# Predictions of a model fitted to DFT

ZnO(000-1) with an YCo₃ overlayer by ML-r²SCAN with HSE06 band edges (remark: this method failed a lab check) => electron barrier -0.04 eV
O-terminated diamond(001) with a Pt₃In overlayer by ML-r²SCAN with HSE06 band edges (remark: this method failed a lab check) => electron barrier 2.47 eV
GaN(0001) with a Ta₂Se overlayer by ML-r²SCAN with HSE06 band edges (remark: this method failed a lab check) => electron barrier 0.24 eV
N-terminated diamond(001) with a LaC₂ overlayer by ML-r²SCAN with HSE06 band edges (remark: this method failed a lab check) => electron barrier 3.30 eV
AlN(10-10) with a LaCu₂ overlayer by ML-r²SCAN with HSE06 band edges (remark: this method failed a lab check) => electron barrier 2.75 eV
β-Ga₂O₃(100) with a V₃B₂ overlayer by ML-r²SCAN with HSE06 band edges (remark: this method failed a lab check) => electron barrier 0.18 eV
TiSb2 on c-BN(001) by ML-r²SCAN with HSE06 band edges (remark: this method failed a lab check) => electron barrier 2.94 eV
NbO on InP(110) by ML-r²SCAN with HSE06 band edges (remark: this method failed a lab check) => electron barrier 0.35 eV
β-Ga₂O₃(100) with a Ta overlayer by ML-r²SCAN with HSE06 band edges (remark: this method failed a lab check) => electron barrier 0.22 eV
AlGaSb₂(001) with a VCoSi overlayer by ML-r²SCAN with HSE06 band edges (remark: this method failed a lab check) => electron barrier 0.57 eV
AlGaN₂(10-10) with a VB overlayer by ML-r²SCAN with HSE06 band edges (remark: this method failed a lab check) => electron barrier 1.68 eV
SiGe(110) with a CaAg overlayer by ML-r²SCAN with HSE06 band edges (remark: this method failed a lab check) => electron barrier 0.67 eV